Machine-learning estimates, not calculations

ML-estimated r2SCAN+rVV10 gives cubic ScS (100)/B1 KI (100) (remark: this method failed a lab check: work of separation) a work per unit area to separate the interface into two free surfaces of 0.2 J/m^2.

ML-estimated r2SCAN+rVV10 predicts that cubic LaPd3 (110)/fcc Cu (111) has a work per unit area to separate the interface into two free surfaces of 3.04 J/m^2.

ML-estimated r2SCAN+rVV10 predicts that cubic YSe (100)/cubic ZnSe (110) (remark: this method failed a lab check: work of separation) has a work per unit area to separate the interface into two free surfaces of 0.59 J/m^2.

ML-estimated r2SCAN+rVV10 predicts that cubic TaIr3 (100)/rhombohedral KLaO2 (0001) (remark: this method failed a lab check: work of separation) has a work per unit area to separate the interface into two free surfaces of 0.59 J/m^2.

ML-estimated r2SCAN+rVV10 predicts that Ni2Si (210) covered by Mg (0001) (remark: this method has passed no lab check, and failed one on pairs that react) has a reversible work per unit area to separate the interface into two free surfaces of 2.38 J/m^2.

ML-estimated r2SCAN+rVV10 predicts that cubic VN (100)/CsCl-type YbPd (110) has a work per unit area to separate the interface into two free surfaces of 1.81 J/m^2.

ML-estimated r2SCAN+rVV10 gives orthorhombic CuSe2 (010)/TiO2 (101) [I4_1/amd] (remark: this method failed a lab check: work of separation) a work per unit area to separate the interface into two free surfaces of 0.45 J/m^2.

ML-estimated r2SCAN+rVV10 gives face-centered cubic Au (111)/rhombohedral BaTiF6 (01-12) (remark: this method failed a lab check: work of separation) a work per unit area to separate the interface into two free surfaces of 0.32 J/m^2.

ML-estimated r2SCAN+rVV10 gives R-3m Bi(01-12) on Pm-3m TbZn(111) a work per unit area to separate the interface into two free surfaces of 2.1 J/m^2.

ML-estimated r2SCAN+rVV10 predicts that cubic TiIr3 (111)/α-GaF3 (01-12) (remark: this method failed a lab check: work of separation) has a work per unit area to separate the interface into two free surfaces of 0.91 J/m^2.

ML-estimated r2SCAN+rVV10 gives FeSi-type PdGa (111)/inverse perovskite Ti3InN (111) a work per unit area to separate the interface into two free surfaces of 3.33 J/m^2.

ML-estimated r2SCAN+rVV10 predicts that cubic AuZn (111)/tetragonal CsAgO (100) (remark: this method failed a lab check: work of separation) has a work per unit area to separate the interface into two free surfaces of 0.73 J/m^2.

ML-estimated r2SCAN+rVV10 predicts that R-3 MgTiO3(0001) on Pa-3 RuTe2(111) has a work per unit area to separate the interface into two free surfaces of 0.5 J/m^2.

ML-estimated r2SCAN+rVV10 predicts that Pmn21 Ag3PS4(010) on Fm-3m CaF2(111) has a work per unit area to separate the interface into two free surfaces of 0.34 J/m^2.

ML-estimated r2SCAN+rVV10 gives Ag(111) on V2C(111) (ζ-Fe2N structure) (remark: this method has passed no lab check, and failed one on pairs that react) a reversible work per unit area to separate the interface into two free surfaces of 2.39 J/m^2.

ML-estimated r2SCAN+rVV10 gives monoclinic TaON (100)/corundum-type Cr2O3 (01-12) a work per unit area to separate the interface into two free surfaces of 3.13 J/m^2.